Neural-network predictions for materials that may not exist.

With ML-hybrid DFT (HSE06), we obtain for interstitial Sr in Sr4Ta2O9 (P63/m) (remark: further charges may be stable) a (1+/0) charge transition level above the VBM of 4.83 eV. Calculations on an amorphous SiO$_{2}$–HfO$_{2}$ dielectric stack incorporating a layer of Gd–La–O with cation fractions of 75% Gd and 25% La with ML-DFT (r2SCAN) (remark: a learned potential made the glass; this method failed a lab check; the HfO2 is largely crystalline) yield a V$_{th}$ shift of -0.506 V. With an ML model of a dielectric-dependent hybrid with spin–orbit coupling, we obtain for Sr0.5Ca0.5Zr0.75Hf0.25O3/KNbO3 on KTaO3(001) (remark: this method failed a lab check) a valence band offset (Sr$_{0.5}$Ca$_{0.5}$Zr$_{0.75}$Hf$_{0.25}$O$_{3}$ relative to KNbO$_{3}$) of -0.46 eV. With ML-r2SCAN+D3, we obtain for a-GeSeS (atomic ratio Ge:Se:S = 25:66:9) (remark: a learned potential made the glass) an energy of formation (E$_{form}$) of -0.14 eV atom⁻¹. With ML-r2SCAN+rVV10, we obtain for Si3GeS4 (R3) a modulus of rigidity of 19.8 GPa. With ML-hybrid DFT (HSE06), we obtain for NaFe3(WO4)2(OH)6 (R-3m) a high-frequency dielectric constant ε$_{∞}$ of 3.59. With ML-DFT (r2SCAN), we obtain for trigonal Mn$_{8}$GeB$_{3}$Pd$_{12}$ (#156) a B$_{0}$ of 147 GPa. With ML-r2SCAN, quasi-harmonic to first order, we obtain for trigonal FeMoGa (#156) an average linear CTE at room temperature (r2SCAN) of 10.1 10⁻⁶/K. With ML-r2SCAN+rVV10 with HSE06 band edges, we obtain for a Cu(111) [Fm$\bar{3}$m] contact on SrCaSn(001) [Pnma] (remark: this method failed a lab check) an electron barrier height of 0.43 eV. Calculations on cubic Ce$_{4}$Re$_{6}$O$_{19}$ (#197) with ML-DFT (r2SCAN) yield a predicted bandgap of 0.00 eV. Calculations on the (112) surface of CuMnGaS3 (I-42d) with ML-DFT (r2SCAN) yield an ionization potential (IP) of 5.53 eV. Calculations on a-Zr–Ta–Ti–Nb–O (13.6 at.% Zr, 12.9 at.% Ta, 2.2 at.% Ti, 2.2 at.% Nb and 69.2 at.% O) with ML-DFT (r2SCAN) (remark: a learned potential made the glass) yield a zero-frequency dielectric constant of 21.4. With ML-DFT (r2SCAN), we obtain for Ba2ZrSnO6 (Fm-3m) a κ$_{L}$ (avg., isotopically pure, 300 K, r2SCAN-BTE) of 8.5 W m⁻¹ K⁻¹. Calculations on a neutral vacancy on the silicon sublattice in SmCo₂Si (Pmma) (Si-rich conditions) with ML-DFT (r2SCAN) yield a defect formation energy of 2.73 eV. With ML-DD-RSH-CAM, we obtain for O vacancy in RbLi4TaO5 (P-1) (remark: further charges may be stable) a (1+/0) charge transition level above the VBM of 5.11 eV. Calculations on hexagonal LuPdIn (#189) with ML-DFT (r2SCAN) yield a modulus of rigidity of 32.3 GPa. With ML-DFT (r2SCAN), we obtain for KPrF4 (P213) an enthalpy of formation of -3.83 eV atom⁻¹. Calculations on tetragonal K$_{3}$Mg$_{4}$H$_{7}$F$_{4}$ (#123) with ML-DFT (r2SCAN) yield a predicted bandgap of 4.18 eV. With ML-r2SCAN with HSE06 band edges, we obtain for interstitial N in Zn2VN3 (Cmc21) (remark: further charges may be stable) a (1+/0) charge transition level above the VBM of 1.41 eV. With ML-r2SCAN+rVV10, we obtain for monoclinic Y$_{10}$Zn$_{3}$Ni$_{3}$Sb$_{20}$ (#15) a bare plasma frequency ω$_{pl}$ of 2.97 eV. With ML-HSE06 with spin–orbit coupling, we obtain for the Sn$_{0.09375}$Ge$_{0.90625}$/Al$_{0.3125}$Ga$_{0.6875}$As$_{0.625}$P$_{0.375}$ heterojunction grown on GaAs(110) (remark: this method failed a lab check) a conduction band offset (Al$_{0.3125}$Ga$_{0.6875}$As$_{0.625}$P$_{0.375}$ relative to Ge$_{0.90625}$Sn$_{0.09375}$) of 0.44 eV. Calculations on the LaIn$_{0.5}$Al$_{0.5}$O$_{3}$/NaSb$_{0.5}$Ta$_{0.5}$O$_{3}$ heterojunction grown on NaTa$_{0.5}$Sb$_{0.5}$O$_{3}$(001) with an ML model of a dielectric-dependent hybrid with spin–orbit coupling (remark: this method failed a lab check) yield a conduction band offset (NaTa$_{0.5}$Sb$_{0.5}$O$_{3}$ relative to LaAl$_{0.5}$In$_{0.5}$O$_{3}$) of -1.55 eV. Calculations on monoclinic C$_{12}$H$_{14}$N$_{2}$O$_{7}$S (#12) with ML-hybrid DFT (HSE06) yield a high-frequency dielectric constant ε$_{∞}$ of 2.73. With ML-DFT (r2SCAN), we obtain for tetragonal InAl$_{4}$Sb$_{5}$ (#82) a hole mass of 0.40 m0.